Machine-learning estimates, not calculations

Fd-3m MgCu2(111) on F-43m InP(100) was studied in ML-estimated r2SCAN+rVV10 (remark: this method failed a lab check: work of separation), where its ideal work of separation (W$_{sep}$) equals 2.27 J m⁻².

TaO$_2$(101) with a SrTl(110) overlayer was studied in ML-estimated r2SCAN+rVV10, where its ideal work of separation (W$_{sep}$) equals 1.22 J m⁻².

Within ML-estimated r2SCAN+rVV10, Hf(0001) in contact with Ta$_3$N$_5$(011) (remark: this method failed its lab check) is found to have a separation work of 3.42 J m⁻².

Within ML-estimated r2SCAN+rVV10, YCrO$_3$(001) with a Sb$_2$S$_3$(100) overlayer is found to have an ideal work of separation (W$_{sep}$) of 0.76 J m⁻².

Within ML-estimated r2SCAN+rVV10, NiSi(001) with a Fe(110) overlayer is found to have an ideal work of separation (W$_{sep}$) of 3.79 J m⁻².

Within ML-estimated r2SCAN+rVV10, GaS(0001) with a CsS(010) overlayer is found to have an ideal work of separation (W$_{sep}$) of 0.22 J m⁻².

LaRu$_2$(111) with an Ag(100) overlayer was studied in ML-estimated r2SCAN+rVV10, where its ideal work of separation (W$_{sep}$) equals 1.94 J m⁻².

Within ML-estimated r2SCAN+rVV10, Ba$_2$ZnN$_2$(001) with a LaOF(001) overlayer is found to have an ideal work of separation (W$_{sep}$) of 0.96 J m⁻².

AuI(001) with a Co$_2$FeAl(110) overlayer was studied in ML-estimated r2SCAN+rVV10 (remark: this method failed a lab check: work of separation), where its ideal work of separation (W$_{sep}$) equals 0.85 J m⁻².

Ta(110) with a Co$_2$FeSi(100) overlayer was studied in ML-estimated r2SCAN+rVV10, where its ideal work of separation (W$_{sep}$) equals 4.94 J m⁻².

Ti$_2$N(210) with a PrHg(111) overlayer was studied in ML-estimated r2SCAN+rVV10, where its ideal work of separation (W$_{sep}$) equals 2.5 J m⁻².

Within ML-estimated r2SCAN+rVV10, PbO(100) with a Gd$_3$GaO$_6$(110) overlayer is found to have an ideal work of separation (W$_{sep}$) of 0.46 J m⁻².